ML estimates for materials that may not exist (not simulated directly)

Crystal & Symmetry & Theory & Magnetic moment [μ_B/atom] \\
\hline
Ca$_{47}$FeSn$_{16}$O$_{16}$ & Cm & ML-DFT (r2SCAN) & 0.009 \\
La$_{2}$NiSi & P2$_{1}$/m & ML-DFT (r2SCAN) & 0.001 \\